Estimates, from a fitted model

Columns: ML-estimated bandgap [eV]; ML-estimated zero-frequency dielectric constant; ML-estimated formation enthalpy [eV/atom]; ML-estimated Debye temperature [kelvin]; ML-estimated modulus of compression [GPa]
Ga1.94Fe0.06O3 4.40, 11.9, -2.2, 561, 195
Ba3InS4F [I4/mcm, No. 140] 3.34, 14.0, -2.3, 237, 47.3
HgCl0.4Br1.6 3.44, 12.7, -0.63, 102, 14.1
Ba3La2Sn2Se10 1.81, 16.0, -1.7, 197, 39.4
O3H10AsCl [Pnma, No. 62] 5.69, 5.6, -0.73, 289, 14.9
Hf0.92Y0.08O2 [P2_1/c, No. 14] 5.81, 19.1, -3.9, 467, 191
Mg4CrAg2F13 4.66, 6.4, -3.1, 425, 85
NaAl4InSe8 2.85, 9.1, -1.1, 222, 30.3